Estimated by a model fitted to DFT

theta-Al2O3, Li substituting for Al immediately neighbouring Hf on the Al sublattice | surrogate HSE06 | neutral-state association energy 5.33 eV
rutile TiO2, F_O-P_Ti pair | ML-estimated HSE06 | energy released by the reaction F_O(0) + P_Ti(-1) → F_O–P_Ti(-1) 0.1 eV
diamond cubic Si (Fd-3m), single Si interstitial and a single C interstitial on neighbouring sites | ML-predicted HSE06 | binding energy of the complex formed via C_i(0) + Si_i(+1) → C_i–Si_i(+1) 3.22 eV
cubic BAs (F-43m), As_B-V_B pair | surrogate HSE06 | binding energy with the Fermi level at mid-gap 1.99 eV
bulk hexagonal BN, molybdenum replacing a boron atom next to oxygen in place of one nitrogen atom | surrogate HSE06 | pair binding energy at total charge +3 -1.52 eV
HfZrO4 (Pc), Ag_Hf-Zn_Hf pair, an ordered alloy | estimated HSE06 | association energy for Ag_Hf(-1) + Zn_Hf(-2) → Ag_Hf–Zn_Hf(-3) 0.37 eV
Si2N2O (Cmc21), substitutional Cu on the Si sublattice next to an extra, interstitial O atom | ML-HSE06 | equilibrium binding energy at the valence band's top 1.29 eV
bulk 2H-WS2, nearest-neighbour pair of the N_S substitutional defect and Zr on the W sublattice | ML-predicted HSE06 | pair binding energy at total charge -1 0.54 eV
4H-SiC, nearest-neighbor pair of a C vacancy and a Bi atom occupying a Si site | ML-predicted HSE06 | energy released by the reaction Bi_Si(-1) + v_C(0) → Bi_Si–v_C(-1) 3.65 eV
wurtzite AlN (P63mc), nearest-neighbour pair of the K interstitial and a vacancy left by a missing Al atom | estimated HSE06 | reaction energy gain for v_Al(0) + K_i(+1) → v_Al–K_i(+1) 1.63 eV
polar orthorhombic HfO2 (Pca21), Li interstitial beside Sr on the Hf site | ML-predicted HSE06 | binding energy (positive if they attract) (between neutral defects) 4.72 eV
zinc-blende SiGe, B_Si substitution next to a Mn_i interstitial, an ordered alloy | ML-HSE06 | binding energy (attraction positive) for B_Si(-1) + Mn_i(+1) → B_Si–Mn_i(0) 0.61 eV